Predictions of a model fitted to DFT for possibly hypothetical materials (not simulated directly).

Crystal  Symmetry  Case  Method  Remark  Result
Ga₃Fe₁₆Rh₂S₉  P4/mmm  -  ML-DFT-r2SCAN  -  estimated electronic band gap 0.0 eV
LiBiP₂O₇  P2₁  at 300 K  ML-r2SCAN+U  -  κ_L (isotopically pure) 1.6 W/(m·K)
H2Si2O3  C2  -  ML-PBEsol+U  -  high-frequency relative permittivity 2.3
(001)-oriented MnAl₂CoPd₄ surface  P4/nmm  -  ML-RPBE  -  *OH adsorption energy ΔE from RPBE 0.0 eV
samarium cuprate  I4/mmm  -  ML-DFT-r2SCAN  -  bulk modulus K 156 GPa
CuZn(110) on a Si₃N₄(10−10) (β-silicon nitride structure) substrate  -  -  ML-r2SCAN+rVV10  this method failed a lab check  work of separation 1.9 J/m²
N impurity in Pd at T = 850 K  -  -  ML-DFT-r2SCAN  -  GB segregation free energy -0.3 eV
(11-1)-oriented Pd₅Ga₂ surface  C2/c  -  ML-DFT-r2SCAN  -  electron work function 4.6 eV
tetragonal BaTiO₃(100) grown on cubic SrF₂(111)  -  -  ML-r2SCAN+rVV10 with HSE06 band edges  -  valence band offset E_v(BaTiO₃) − E_v(SrF₂) 3.0 eV
tetragonal SnO₂(100) with an orthorhombic Ni₂Si(100) overlayer, lattice match 2  -  -  ML-r2SCAN+rVV10  this method failed a lab check  work of separation 2.0 J/m²
glassy Si₄₄Ge₆Se₃₆S₁₄  -  -  ML-DFT-r2SCAN  a learned potential made the glass  static dielectric constant 8
Ba5Y2Sn2O11F2  I4/mmm  -  ML-DFT-HSE06  -  estimated electronic band gap 4.8 eV
AcAsO₃  P2₁/c  -  ML-r2SCAN+rVV10  -  hole effective mass 2.6 mₑ
Hf₃Zr₄TiO₁₆  P-42m  -  ML-DFT-HSE06  -  estimated electronic band gap 5.1 eV
(031)-oriented Rh₅TaAs₃ surface  Imm2  -  ML-RPBE  -  RPBE adsorption energy of H -0.5 eV
Ti₂CCl₂ contact to 1L-MoSSe (Se side down)  -  -  ML-r2SCAN+rVV10 with HSE06 band edges  this method failed a lab check  electron barrier height 1.1 eV
Hg₀.₀₆₂₅Zn₀.₆₈₇₅Cd₀.₂₅Se/Ge (substrate: Ge(110))  -  -  ML-HSE06 with spin–orbit coupling  this method failed a lab check  conduction band offset E_c(Ge) − E_c(Hg₀.₀₆₂₅Zn₀.₆₈₇₅Cd₀.₂₅Se) 0.2 eV
SrLaMgTaO6  P21  -  ML-DFT-r2SCAN  -  high-frequency relative permittivity 4.2
amorphous Nb61Ta17Ga12Mg10 oxide  -  -  ML-r2SCAN with HSE06's shift  a learned potential made the glass; this method failed a lab check  estimated Tauc band gap 4.3 eV
GaP₀.₀₆₂₅As₀.₉₃₇₅/GaSb₀.₆₂₅P₀.₃₇₅ (substrate: InP(001))  -  -  ML-HSE06 with spin–orbit coupling  this method failed a lab check  conduction band offset E_c(GaP₀.₃₇₅Sb₀.₆₂₅) − E_c(GaAs₀.₉₃₇₅P₀.₀₆₂₅) 0.5 eV
Au  Fm-3m  dilute Pd solute  ML-DFT-r2SCAN  -  solution energy referenced to the solute's elemental chemical potential -0.3 eV
HgMg2TeSe2  Cc  (33-1) surface  ML-r2SCAN+rVV10  -  E_surf 0.5 J/m²
AlGa₂Au₁₂  P-4m2  -  ML-DFT-r2SCAN  -  modulus of rigidity (G) 17 GPa
P₄N  Cm  Ag_{P} center  an ML model of the study of a defect (r2SCAN, against HSE06's band edges)  further charges may be stable  ΔE_f of the defect at midgap under optimal growth conditions for its formation 1.9 eV
LaNiAl₆  P4/mmm  -  ML-DFT-r2SCAN  -  heat of formation -0.5 eV atom⁻¹
Y₂SeSI₂  P1  -  ML-r2SCAN+rVV10  -  modulus of rigidity (G) 13 GPa
Sb₂O(SO₄)(TeO₃)  P-1  -  ML-G0W0 with spin-orbit coupling  -  estimated electronic band gap 5.4 eV
Ga₀.₄₃₇₅In₀.₅₆₂₅As/In₀.₆₂₅Ga₀.₃₇₅As₀.₈₁₂₅Sb₀.₁₈₇₅ (substrate: InP(001))  -  -  ML-HSE06 with spin–orbit coupling  this method failed a lab check  valence band offset E_v(In₀.₅₆₂₅Ga₀.₄₃₇₅As) − E_v(In₀.₆₂₅Ga₀.₃₇₅As₀.₈₁₂₅Sb₀.₁₈₇₅) -0.3 eV
glassy Ta₂₂Se₃₆Te₄₂  -  -  ML-r2SCAN+rVV10  a learned potential made the glass  formation energy per atom -0.4 eV atom⁻¹
glassy 81.7SiO₂-10.7Al₂O₃-7.7B₂O₃ (mol%)  -  -  ML-r2SCAN with HSE06's shift  a learned potential made the glass; this method failed a lab check  estimated Tauc band gap 7.2 eV
Hg₂Pt₃SnS₆  P-3m1  -  ML-DFT-r2SCAN  -  bare plasma frequency ω_pl 2.1 eV
La₂SiTe  I-42d  -  ML-r2SCAN, averaged at 300 K, over all directions  -  avg. m_h* 0.7 mₑ